Surrogate-model predictions for possibly hypothetical materials (not simulated directly)

ML-r2SCAN+rVV10 run on La-Sn-Bi compound La2SnBi4 (I4/mmm) finished: shear modulus G = 21.1 GPa
ML-DFT-r2SCAN run on Mn2ZrO6 (manganese zirconium oxide) (P4_2/mnm) finished: shear modulus G = 112 GPa
ML-DFT-r2SCAN run on Ca3Fe2O (calcium iron oxide) (Pbam) finished: shear modulus G = 29.9 GPa
ML-DFT-r2SCAN run on Ta-W-Ni compound TaWNi14 (P4/mmm) finished: shear modulus G = 98 GPa